This document contains no calculations or measurements, only machine-learned estimates of what each named method would give. Some random noise has been added.

For the 1NN complex of Mo occupying one Si site with a substitutional Mo atom in Si (Fd-3m), the neutral-state binding energy expected from ML-HSE06 is 1.4 eV.
For substitutional Se on the Si site next to Al substituting for Si in SiGe (F-43m), ML-HSE06 gives the binding energy (energy released when two neutral defects form a neutral pair) as 1.4 eV.
Here the cluster binding energy (isolated neutral vacancy and dopants minus the neutral cluster) for the vacancy-dopant cluster Te3AlV in silicon is given by ML-HSE06 as 9.4 eV.
When the Ta_i defect attached to a complex of one vacancy and two Zn on adjoining lattice sites in Si is treated with ML-HSE06, the interstitial binding energy (relative to the existing neutral cluster and a distant neutral interstitial, positive if bound) is about 2.19 eV.
Applied to a cluster of one S and two Zn substituted next to a vacancy in Ge, ML-HSE06 gives the total association energy (energy released when the vacancy and all dopants come together, all species neutral) as 4.05 eV.
The ML-HSE06 data give the neutral-state binding energy for a defect pair in SiGe, ordered as zinc blende (the real alloy is random) with F occupying one Si site next to a single Ta atom replacing Ge as 2.5 eV.
For the Hf-on-Ge substitution as a nearest neighbour of substitutional Al on the Ge site in germanium, we find the ML-HSE06 neutral complex binding energy to be -0.4 eV.
